A fitted model's guesses for possibly hypothetical materials:

Li2InSiN2S2 (P1) was studied in ML-DFT-r2SCAN, where its static relative permittivity equals 8.7.
CoNa₃F₈ (P1) was studied in ML-PBEsol+U, where its static relative permittivity equals 6.6.